Calculated results with some random noise added

When Br migration by the interstitial mechanism in BAs in F-43m (zinc-blende, charge -1) is calculated with approximate r2SCAN, the migration barrier for 3D percolation is 0.74 eV.
When H diffusing interstitially in hexagonal La₂O₃ (singly negative) is calculated with approximate HSE06, the barrier to migration along the (0 0 1) plane is 1.02 eV.
We ran approximate HSE06 on Hf diffusing interstitially in zinc blende BN (net charge +4) and found that its migration barrier for 3D percolation is 4.74 eV.
We ran approximate r2SCAN on Ag diffusing interstitially in bixbyite O₃Y₂ (singly positive) and found that its migration barrier for 3D percolation is 0.34 eV.
When vacancy-assisted diffusion of substitutional Ge on Ti sites in anatase O₂Ti (net charge -4) is calculated with approximate r2SCAN (remark: The r2SCAN search in 96 sites also met a path whose top is at only about 2.0 eV), the barrier to migration along the (1 0 1̄) plane is 2.85 eV.
We ran approximate r2SCAN on Mo diffusing interstitially in rhombohedral AlLaO₃ (doubly positive, unpaired electrons: 4) (remark: If the spin changes on the way, to 2 unpaired electrons, the barrier in r2SCAN could be as low as 0.89 eV; If the spin changes on the way, to 2 unpaired electrons, the barrier in HSE06 could be as low as 0.89 eV; If the spin changes on the way, to 0 unpaired electrons, the barrier in r2SCAN in the smaller cell could be as low as 1.03 eV; In r2SCAN, in the smaller cell, this record's own spin lies at only 1.24 eV at the highest saddle of the path with 0 unpaired electrons) and found that its migration barrier for 3D percolation is 1.8 eV.
We ran approximate r2SCAN on Na migration by the interstitial mechanism in InGaAs2 in P-4m2 (ordered zinc-blende, charge +1) and found that its barrier to migration along the (0 0 1) plane is 0.7 eV.
We ran approximate r2SCAN on Sn diffusing interstitially in β-N₄Si₃ (doubly positive) and found that its migration energy (E_m) parallel to [0 0 1] is 0.07 eV.
We ran approximate HSE06 on H migration by the interstitial mechanism in HfO2 in P21/c (monoclinic, charge +1) and found that its barrier to migration along the (1 0 0) plane is 0.52 eV.
When Al diffusing interstitially in 4H-CSi (singly positive) is calculated with approximate r2SCAN, the barrier to migration along the (0 0 1) plane is 0.86 eV.
We ran approximate HSE06 on P diffusing interstitially in OZn (triply positive) (remark: In r2SCAN a form with the displaced host atom further from the guest, or the host further rearranged, lies up to 0.3 eV below the lowest compact form; At the lowest form or the saddle a carrier is only weakly bound, and spreads over much of the supercell) and found that its barrier to migration along the (0 0 1) plane is 1.34 eV.
When vacancy-assisted diffusion of substitutional Ca on Ga sites in β-Ga₂O₃ (net charge -4) is calculated with approximate r2SCAN (remark: The guest and the vacancy have formal charges of one sign, so they may repel, and be kept together only by the definition; In r2SCAN a form with the empty site further from the guest, or the host further rearranged, lies up to 0.5 eV below the lowest compact form; The r2SCAN search in 90 sites also met a path whose top is at only about 1.8 eV), the migration energy (E_m) parallel to [0 1 0] is 2.19 eV.
When H diffusing interstitially in Ge (singly positive) is calculated with approximate r2SCAN, the migration barrier for 3D percolation is 0.74 eV.
We ran approximate HSE06 on vacancy-assisted diffusion of substitutional S on As sites in AlAs (doubly negative) and found that its migration barrier for 3D percolation is 2.81 eV.
When vacancy-assisted diffusion of substitutional Mn on Ti sites in rock salt CTi is calculated with approximate r2SCAN (remark: The search reached its limit of time before it had tried every likely hop, so a lower path is likelier than usual; The C atoms round a vacancy of Ti can bond to each other in many ways, of which a search meets only some), the migration barrier for 3D percolation is 5.99 eV.
When Ca diffusing interstitially in tetragonal O₃SrTi (doubly positive) is calculated with approximate HSE06, the migration barrier for 3D percolation is 1.03 eV.